Surrogate-model predictions

SiC (F-43m), Ba migration by the vacancy mechanism, 3C, on C's site, paired with a vacancy of C, charge -4
functional: ML-r2SCAN
energy barrier for diffusion (excluding formation): 4.41 eV